Learned estimates of DFT results for materials that may not exist (not simulated directly).

We ran ML-r²SCAN+rVV10 on Fddd Ag2SO4(001) on top of F-43m BAs(110) (remark: this method failed a lab check) and found that its W_sep is 1.2 J/m². We ran ML-DFT-r2SCAN on the (10-10) surface of PtMo3Zr2 (P63/mmc) and found that its surface energy σ is 2.4 J/m².